Surrogate-model predictions

P42/mnm MgF2(110) on P-4m2 CdZnTe2(112) [zincblende (110)] by ML-r2SCAN+rVV10 → work of separation W_sep 0.53 J/m2
ThTe (110) (Pm-3m)/CuTe (001) (Pmmn) by ML-r2SCAN+rVV10 → work of separation W_sep 1.09 J/m2
Sr (10-11) (P63/mmc)/TiB2 (0001) (P6/mmm) by ML-r2SCAN+rVV10 → work of separation W_sep 2.77 J/m2
TaRu (101) (P4/mmm)/Mo2C (111) (Pbcn) by ML-r2SCAN+rVV10 → work of separation W_sep 4.53 J/m2
Pd (100) (Fm-3m)/GaAs (111)A (F-43m) by ML-r2SCAN+rVV10 (remark: this method failed a lab check: work of separation) → work of separation W_sep 2.52 J/m2
ZrPtGe (100) (Pnma)/YRh2 (110) (Fd-3m) by ML-r2SCAN+rVV10 → work of separation W_sep 4.3 J/m2
P-6m2 WN(10-10) on Fd-3m Pd13Te3(100) by ML-r2SCAN+rVV10 → work of separation W_sep 1.77 J/m2
Mo2N (001) (I41/amd)/Ta2Se (001) (P4/nmm) by ML-r2SCAN+rVV10 → work of separation W_sep 1.13 J/m2
Pm-3m TmMg(100) on P213 RuSi(100) by ML-r2SCAN+rVV10 (remark: this method failed a lab check: work of separation) → work of separation W_sep 3.66 J/m2
NbBO4 (110) (I41/amd)/SrAgP (10-10) (P63/mmc) by ML-r2SCAN+rVV10 → work of separation W_sep 0.48 J/m2
HfB12 (110) (Fm-3m)/C (100) (Fd-3m) by ML-r2SCAN+rVV10 (remark: this method failed a lab check: work of separation) → work of separation W_sep 6.05 J/m2
NbTe2 (10-1) (C2/m)/Ir3Si (001) (I4/mcm) by ML-r2SCAN+rVV10 → work of separation W_sep 1.98 J/m2
Im-3m Nb(110) on Cmcm Ta3N5(001) by ML-r2SCAN+rVV10 (remark: this method failed a lab check: work of separation) → work of separation W_sep 3.67 J/m2
Fm-3m MgO(100) on F-43m YNiBi(100) by ML-r2SCAN+rVV10 → work of separation W_sep 0.78 J/m2
LaCd (100) (Pm-3m)/Gd3BiO3 (001) (C2/m) by ML-r2SCAN+rVV10 (remark: this method failed a lab check: work of separation) → work of separation W_sep 2.16 J/m2
Fe3Al (110) (Fm-3m)/SrP (10-10) (P-62m) by ML-r2SCAN+rVV10 (remark: this method failed a lab check: work of separation) → work of separation W_sep 2.04 J/m2